Calculated results with some random noise added

Formula & Case & Theory & Remark & Neutral complex dissociation energy [eV] \\
\hline
monoclinic HfO2 & 1NN complex of Sr at a site normally held by Hf with Ba occupying one Hf site & approximate HSE06 & the host may rearrange around Ba_Hf–Sr_Hf(0); the host may rearrange around Ba_Hf(0); the host may rearrange around Sr_Hf(0) & 1.7 \\